Estimated by a model fitted to DFT

Task: estimate the ML-r2SCAN+rVV10 result for CuAu-type NbIr (101) on a cubic SrS (100) substrate (remark: this method failed a lab check: work of separation).
Answer: work of separation 1.14 J/m²

Task: estimate the ML-r2SCAN+rVV10 result for Fm-3m La(111) on Pm-3n Cr3Si(100).
Answer: work of separation 3.26 J/m²